A fitted model's guesses for materials that may not exist (not calculations).

Task: estimate the ML-DFT-r2SCAN result for a neutral vacancy on the O sublattice (V<sub>O</sub>) in SrPtSiO<sub>5</sub> (Pbam, #55) (O-rich limit).
Answer: formation enthalpy 2.35 eV

Task: estimate the ML-r2SCAN+U result for a neutral vacancy on the O sublattice (V<sub>O</sub>) in ordered ZnHf<sub>0.4</sub>Ti<sub>0.6</sub>O<sub>3</sub> (Pmm2, #25) (O-rich limit).
Answer: formation enthalpy 4.59 eV

Q: What does ML-DFT-r2SCAN give for a neutral vacancy on the Pd sublattice (V<sub>Pd</sub>) in Pd<sub>5</sub>Zn<sub>2</sub>In (I4/mmm, #139) (Pd-rich limit)?
A: The formation enthalpy is 1.16 eV.

Task: estimate the ML-DFT-r2SCAN result for a neutral N vacancy in Ba3BN3 (P4/mmm) (N-rich).
Answer: formation enthalpy 2.05 eV

Task: estimate the ML-r2SCAN+U result for a neutral F vacancy in RbIrF5 (C2/c) (F-rich).
Answer: formation enthalpy 3.42 eV

Task: estimate the ML-DFT-r2SCAN result for a neutral vacancy on the Ga sublattice (V<sub>Ga</sub>) in Sc<sub>5</sub>Ga<sub>2</sub>Te<sub>2</sub> (Cmce, #64) (Ga-rich limit).
Answer: formation enthalpy 2.90 eV

Task: estimate the ML-DFT-r2SCAN result for a neutral vacancy on the O sublattice (V<sub>O</sub>) in Nd<sub>2</sub>SiO<sub>5</sub> (C2/c, #15) (O-rich limit).
Answer: formation enthalpy 6.03 eV

Task: estimate the ML-DFT-r2SCAN result for a neutral K vacancy in KTb2CuTe4 (Cmcm) (K-rich).
Answer: formation enthalpy 2.62 eV

Q: What does ML-DFT-r2SCAN give for a neutral vacancy on the O sublattice (V<sub>O</sub>) in H<sub>4</sub>C<sub>7</sub>SO<sub>8</sub> (P-3m1, #164) (O-rich limit)?
A: The formation enthalpy is 2.25 eV.

Task: estimate the ML-DFT-r2SCAN result for a neutral vacancy on the Se sublattice (V<sub>Se</sub>) in BePdSe<sub>2</sub> (P-4m2, #115) (Se-rich limit).
Answer: formation enthalpy 2.87 eV

Q: What does ML-DFT-r2SCAN give for a neutral vacancy on the N sublattice (V<sub>N</sub>) in η-Ti<sub>4</sub>Ni<sub>2</sub>N (N-rich limit)?
A: The formation enthalpy is 4.67 eV.

Q: What does ML-DFT-r2SCAN give for a neutral vacancy on the Sc sublattice (V<sub>Sc</sub>) in Sc(OH)Se (P2<sub>1</sub>/m, #11) (Sc-rich limit)?
A: The formation enthalpy is 7.93 eV.

Q: What does ML-DFT-r2SCAN give for a neutral O vacancy in Sr2ZrSnO6 (Fm-3m) (O-rich)?
A: The formation enthalpy is 5.11 eV.

Task: estimate the ML-DFT-r2SCAN result for a neutral vacancy on the N sublattice (V<sub>N</sub>) in Ce<sub>5</sub>Sn<sub>2</sub>N<sub>3</sub> (R-3m, #166) (N-rich limit).
Answer: formation enthalpy 3.90 eV

Q: What does ML-DFT-r2SCAN give for a neutral Y vacancy in Y8MgZn7In7Ir (Pm) (Y-rich)?
A: The formation enthalpy is 2.63 eV.

Task: estimate the ML-DFT-r2SCAN result for a neutral vacancy on the Ga sublattice (V<sub>Ga</sub>) in Pt<sub>4</sub>GaSi (P4/mmm, #123) (Ga-rich limit).
Answer: formation enthalpy 2.49 eV

Q: What does ML-r2SCAN+U give for a neutral vacancy on the O sublattice (V<sub>O</sub>) in PMo<sub>3</sub>O<sub>6</sub> (R3, #146) (O-rich limit)?
A: The formation enthalpy is 5.05 eV.

Task: estimate the ML-DFT-r2SCAN result for a neutral vacancy on the Cu sublattice (V<sub>Cu</sub>) in Ca<sub>6</sub>Cu<sub>5</sub> (Immm, #71) (Cu-rich limit).
Answer: formation enthalpy 0.25 eV

Task: estimate the ML-DFT-r2SCAN result for a neutral vacancy on the La sublattice (V<sub>La</sub>) in La<sub>5</sub>Ir<sub>2</sub>Cu (I4/mcm, #140) (La-rich limit).
Answer: formation enthalpy 1.45 eV

Q: What does ML-r2SCAN+rVV10 give for a neutral Na vacancy in Na8SnSb4 (Fd-3m) (Na-rich)?
A: The formation enthalpy is 1.44 eV.

Q: What does ML-DFT-r2SCAN give for a neutral vacancy on the Ga sublattice (V<sub>Ga</sub>) in Ti<sub>4</sub>GaSi<sub>3</sub> (Pm-3m, #221) (Ga-rich limit)?
A: The formation enthalpy is 1.08 eV.

Q: What does ML-r2SCAN+rVV10 give for a neutral vacancy on the S sublattice (V<sub>S</sub>) in Li<sub>3</sub>S<sub>2</sub> (R-3, #148) (S-rich limit)?
A: The formation enthalpy is 1.32 eV.

Task: estimate the ML-DFT-r2SCAN result for a neutral Sc vacancy in YScP (P-6m2) (Sc-rich).
Answer: formation enthalpy 1.34 eV

Task: estimate the ML-r2SCAN+rVV10 result for a neutral vacancy on the Cu sublattice (V<sub>Cu</sub>) in BaCuTe<sub>2</sub> (P4/nmm, #129) (Cu-rich limit).
Answer: formation enthalpy 0.20 eV